At the ML-DFT-r2SCAN level, an isolated Si solute atom in Ir (iridium) [Fm-3m] shows an E_sol relative to the pure solute element of -0.4 eV.
According to ML-r2SCAN with hybrid band edges, the a-Sr0.8Ca0.2O1.37N0.15/GaN interface (remark: a learned potential made the glass; this method failed a lab check) has a conduction-edge offset (barrier for electrons) of 0.9 eV.